Estimates, from a fitted model

For each compound: ML-estimated formation enthalpy [eV/atom]; ML-estimated thermal conductivity κ [W/(m K)]; ML-estimated Debye temperature [K]; ML-estimated melting point [kelvin]
Na2PdF6 = -2.23 2.05 304 786
K5Ni3 = 0.17 15.9 140 581
ZrSb = -0.90 10.4 300 1982
CoSe0.2225S0.6675 = -0.47 5.3 385 1386
Nd2P2Se6Sn3Te7 = -0.62 0.63 163 951
Cu0.92Co2.07S0.8O3.2 = -1.14 3.70 385 1302
Si2Pt5 = -0.61 13.0 258 1501
GdIS = -2.05 1.30 170 1595
TaH5 = 0.09 18.7 357 499
K2PF7 = -3.05 1.15 237 592
CoBrO = -0.91 5.8 220 1020
Na3C = 0.25 17.9 244 732
NaHoSn = -0.57 1.79 247 1414
Sm3Mg2Zn4N7 = -0.96 3.62 456 1683
CdPt (Pm-3m) = -0.38 149 230 1540
TiCoNi2 = -0.34 31.0 465 1542
Hf2Ru = -0.54 25.4 267 2233
NiS4W = -0.56 5.9 272 1211
SrSe2 = -1.54 1.75 232 1363
YRh3 = -0.52 24.4 297 1868
CrMg5O8 = -2.73 5.3 648 1820
TlCo (P213) = 0.26 10.5 192 1028
Na3Cs3Li6Ta2O11 = -2.33 1.03 348 1250
KMgAs2F13 = -2.72 1.80 256 557
Tl2KSbCl6 = -1.26 0.342 139 620
CeAl5 = -0.34 23.4 391 1488
CsGaH4 = -0.25 1.77 161 469
Rb2PdI4 = -1.10 0.80 106 709
K2PrFeF7 = -3.36 1.31 323 1156
GdO = -3.13 16.0 366 2836
Y10Ir0.99Cd3.01 = -0.36 0.94 233 1295
HoMg2 = -0.11 18.1 276 1160